Estimates for ideal, clean interfaces

Q: What does ML-r²SCAN+rVV10 give for Ima2 Sr2In2O5(100) on Fm-3m SrF2(110)?
A: The work of separation is 0.9 J/m².

Q: What does ML-r²SCAN+rVV10 give for yttrium diboride (11-20) on top of SrPd₂(111)?
A: The work of separation is 2.2 J/m².

Q: What does ML-r²SCAN+rVV10 give for a film of palladium(001) on niobium carbide (110) (rock salt structure) (remark: this method has passed no lab check, and failed one on pairs that react)?
A: The work of separation is 4.1 J/m².

Task: estimate the ML-r²SCAN+rVV10 result for R-3m B6O(0001) on R-3 La4Ti3O12(0001).
Answer: work of separation 2.2 J/m²